ML-r²SCAN+rVV10 gives Cs$_{2}$PbSnTe$_{4}$ (P$\bar{1}$) a ΔH$_{f}$ of -0.75 eV per atom.
ML-r2SCAN predicts that amorphous In49Lu40B11 oxynitride with 20% N (remark: a learned potential made the glass) has a DC dielectric constant of 16.7.
ML-r2SCAN gives crystalline Sr$_{3}$Cu on top of zirconia (remark: a learned potential made the glass; this method failed a lab check) an effective workfunction Φ$_{eff}$ of 3.51 eV.
ML-r²SCAN+rVV10 gives amorphous Hf63Ti21Al16 oxide (remark: a learned potential made the glass) a Young's modulus of 147 GPa.
ML-r²SCAN with HSE06's shift gives amorphous HfO$_{2}$–WO$_{3}$ (76 mol% HfO$_{2}$, 24 mol% WO$_{3}$) (remark: a learned potential made the glass; this method failed a lab check) an estimated Tauc gap of 4.15 eV.
ML-HSE06 predicts that YIrP (P6$_{3}$/mmc) has an estimated band gap E$_{g}$ of 0.00 eV.
ML-r2SCAN predicts that Cu$_{2}$(AsO$_{4}$)F (P$\bar{1}$) has an electron band mass of 11.9 m0.
ML-r2SCAN predicts that a dilute Mg impurity in tin (Sn) (I4$_{1}$/amd) has a heat of solution ΔH$_{sol}$ from the pure element of 0.01 eV.
ML-r²SCAN+rVV10 gives ScY$_{3}$Ti$_{4}$ (Cmmm) a rigidity modulus of 30.6 GPa.
ML-r2SCAN gives the (110) surface of AlNiPd16 (I4/mmm) a workfunction of 4.91 eV.
ML-r2SCAN predicts that CrW on amorphous Al2O3 (remark: a learned potential made the glass) has a rigid work of separation of 2.53 J m⁻².
ML-r2SCAN gives Sc$_{2}$Ni$_{3}$Al (P6$_{3}$/mmc) an estimated band gap E$_{g}$ of 0.00 eV.
ML-r2SCAN gives platinum monogermanide on top of AlGaSb$_{2}$ (110) an interfacial energy of 0.19 J m⁻².
ML-r2SCAN predicts that a (11$\bar{2}$0) slab of Sn$_{6}$SiS$_{8}$ (P6$_{3}$mc) has an ionization potential of 5.16 eV.
ML-r²SCAN+rVV10 gives Cd(0001) on AlF3(11−20) (rhombohedral trifluoride structure) (remark: this method failed a lab check) a work of separation of 0.22 J m⁻².
ML-HSE06 + SOC predicts that Al0.375Ga0.625As0.0625Sb0.9375/In0.1875Ga0.8125Sb on InP(001) (remark: this method failed a lab check) has a CBM of In$_{0.1875}$Ga$_{0.8125}$Sb relative to Al$_{0.375}$Ga$_{0.625}$As$_{0.0625}$Sb$_{0.9375}$ of -0.21 eV.
ML-r²SCAN+rVV10 gives a (210) slab of FrCaH$_{3}$ (Pm$\bar{3}$m) a γ$_{surf}$ of 0.57 J m⁻².
ML-r²SCAN+rVV10 with HSE06 band edges gives aluminum arsenide (100) on a magnesium hexafluorostannate (01$\bar{1}$2) (R$\bar{3}$) substrate a VBM of AlAs relative to MgSnF$_{6}$ of 6.18 eV.
ML-HSE06 gives amorphous Si$_{0.55}$Y$_{0.23}$La$_{0.22}$O$_{1.08}$N$_{0.46}$ (remark: a learned potential made the glass) an estimated energy gap including band tails of 4.37 eV.
ML-r²SCAN with HSE06 band edges gives TiCu on top of AlGaN$_{2}$ (10$\bar{1}$0) (remark: this method failed a lab check) an n-type SBH of 1.31 eV.
ML-r2SCAN gives a (010) slab of CaOsSi$_{2}$ (Cmcm) a workfunction of 2.50 eV.
ML-r²SCAN+rVV10 with HSE06 band edges gives Sn on Bi's site in YBiSe3 (P21/m) (remark: further charges may be stable) an ε(-1/0) − E$_{v}$ of 0.86 eV.
ML-r²SCAN with hybrid band edges predicts that the 1L tungsten diselenide–Y$_{0.6}$Lu$_{0.4}$O$_{1.5}$ interface (remark: a learned potential made the glass; this method failed a lab check) has a conduction-band offset ΔE$_{c}$ (Y$_{0.6}$Lu$_{0.4}$O$_{1.5}$ minus WSe$_{2}$) of 2.68 eV.
ML-r²SCAN with HSE06 band edges predicts that Sn on Ga's site in Ga2O3 (C2/m) (remark: further charges may be stable) has an ε(0/+1) − E$_{v}$ of 4.15 eV.
ML-r2SCAN predicts that the (001) surface of ScTaO4 (P-421m) (from the bulk band edges) has an ionization potential of 5.81 eV.
ML-r2SCAN gives a (101) slab of Ta$_{3}$Ti$_{9}$Rh$_{2}$C$_{5}$Se$_{9}$ (I$\bar{4}$2m) a γ$_{surf}$ of 1.08 J m⁻².
ML-r2SCAN gives one cobalt and one titanium atom with their lattice sites swapped in Co$_{2}$TiPt (Fm$\bar{3}$m) (charge: 0) a site-exchange energy for two neighboring atoms of 0.87 eV.
ML-r²SCAN+rVV10 gives BiFe(AcN)6·4H2O (Cmcm) an electron band mass of 2.56 m0.
ML-r2SCAN gives Mg$_{2}$Pd$_{8}$Zn (P4/mmm) a plasma frequency ω$_{p}$ of 4.82 eV.
ML-r²SCAN+rVV10 with HSE06 band edges gives I4/mmm In(001) on P21/c Mg3P2O8(011) (remark: this method failed a lab check) an n-type SBH of 2.31 eV.
ML-r2SCAN gives RuCu$_{3}$Ga$_{3}$ (P6$_{3}$/m) a plasma frequency ω$_{p}$ of 4.31 eV.
ML-r2SCAN predicts that ordered BeTe$_{0.6}$Se$_{0.4}$ (P6$_{4}$22) has a r2SCAN-calculated ε$_{inf}$ of 6.98.